formula, symmetry, theory, elastic constant (C44) [GPa]
Rb2TaNbO6, P-1, ML-r2SCAN, 23.0
RaNiPt2F8, P-1, ML-r2SCAN+U, 23.2
Li2Ag2SnPtO4, C2/c, ML-r2SCAN, 23.7
Sc4Bi2AsSe, P2/m, ML-r2SCAN+rVV10, 59.8
Rb3Mg3Ti2Cl6F9, Cc, ML-r2SCAN+rVV10, 17.5
Ba2ZrOF6, Cc, ML-r2SCAN, 31.6
NbVMo2Mn4, Amm2, ML-r2SCAN, 76.6
Sc4Bi2SbS, P2/m, ML-r2SCAN+rVV10, 57.7
AcO, Fm-3m, ML-r2SCAN, 38.9
huntite-type LuAl3(BO3)4, -, ML-r2SCAN, 79.2
LaMgAuGa2, Imm2, ML-r2SCAN, 45.8
Sc8TaSnPt7Au2, P4/nmm, ML-r2SCAN, 50.7
Zr6CuIn2, P-62m, ML-r2SCAN, 58.9
Bi3CuSe5, C2/m, ML-r2SCAN, 16.3
In2CoSb, I4/mmm, ML-r2SCAN, 19.1
Ca3Al2ZnHg9Se16, R3, ML-r2SCAN, 11.2
Ta2Ir2Au, P4/mbm, ML-r2SCAN, 94.8
MgPt2Cu, P4/mmm, ML-r2SCAN, 95.8
Ba3CoN3, P321, ML-r2SCAN, 22.0
ZrTiBe2N4, Ama2, ML-r2SCAN, 96.6
BaPt(PO4)2, P-3, ML-r2SCAN, 51.0
Ti4NbIn3, I4/mmm, ML-r2SCAN, 83.4
La3InTe6, Cmc21, ML-r2SCAN+rVV10, 13.8
Cu7Sc, I4/mmm, ML-r2SCAN, 66.8
RaLi6O4, Pnna, ML-r2SCAN, 46.0
Mg2HfSe4, P4_122, ML-r2SCAN, 36.3
BaIrInLa, R3m, ML-r2SCAN, 8.2
HfCr4Al8, I4/mmm, ML-r2SCAN, 86.0
Ba2Na2Ge2Ir3N2, P-1, ML-r2SCAN, 27.6
Ba4MnCuTe2PtRh3, I4mm, ML-r2SCAN+rVV10, 22.5
Y2ZrSb3, I4/mmm, ML-r2SCAN+rVV10, 24.7
CsHg5I11, C2/m, ML-r2SCAN+rVV10, 5.4